At the ML-r²SCAN level, RaIn2Se4 (space group Cccm) shows an optical permittivity ε_opt of 5.57.
At the ML-r²SCAN+rVV10 with HSE06 band edges level, the ZrS3 monolayer/Pt(110) interface (remark: this method failed a lab check) shows a Schottky barrier to the conduction band of 0.35 eV.
At the ML model of a dielectric-dependent hybrid + SOC level, KTa0.25Nb0.75O3/LaAl0.5In0.5O3 on KTaO3(001) (remark: this method failed a lab check) shows a CBM of LaAl0.5In0.5O3 relative to KTa0.25Nb0.75O3 of 3.12 eV.
According to ML-RPBE, Sc4ON3 (110) (space group P4mm) has an OOH adsorption energy (RPBE) of 2.45 eV.
According to ML-r²SCAN, Tl2Sn2O7 (space group Pnma) has an enthalpy of formation of -1.35 eV per atom.
At the ML-r²SCAN level, Zr4Ta6AlGe7 (space group Pnma) shows an estimated bandgap of 0.00 eV.
According to ML-r²SCAN+rVV10, I4/mcm Zr2Si(101) on P42/mnm SnO2(110) (remark: this method failed a lab check) has a separation work of 3.14 J/m².
According to an ML model of a learned potential, amorphous lanthanum aluminum silicon oxynitride (Al/(La+Al+Si) = 0.35, Si/(La+Al+Si) = 0.23, N/(N+O) = 0.2) has a ρ_mass of 4.58 g/cm³.
At the ML-r²SCAN+rVV10 level, the GeSe monolayer/PdTe2 interface shows a work of separation without relaxation of 0.39 J/m².
At the ML-r²SCAN+rVV10 level, SrSn2I6 (space group C2/m) shows a hole effective mass mp* of 1.08 m0.
At the ML-rev-vdW-DF2 level, Na3Ti4SiNi4Ge9 (space group P2/m) shows an enthalpy of formation of -0.43 eV per atom.
According to ML-r²SCAN+rVV10, amorphous Fe86Ta9Al5 oxide (remark: a learned potential made the glass) has an E-modulus of 103 GPa.
At the ML-r²SCAN+rVV10 level, a-Te0.81Ga0.14As0.05 (remark: a learned potential made the glass) shows an E-modulus of 20.8 GPa.
At the ML-r²SCAN with HSE06 band edges level, Al on Mg's site in MgZn7O8 (space group Cm) (remark: further charges may be stable) shows an E(1+/0) - E_VBM of 2.80 eV.
According to ML-HSE06 + SOC, the junction between ZnCdSe (Zn content 68.75%) and In0.5Ga0.5As0.9375P0.0625 on a (001) InP substrate (remark: this method failed a lab check) has a VBM of Zn0.6875Cd0.3125Se relative to In0.5Ga0.5As0.9375P0.0625 of -0.77 eV.
According to ML-r²SCAN+rVV10, Rb3Cd4Bi2 (112) (space group C2/m) has a specific surface energy of 0.39 J/m².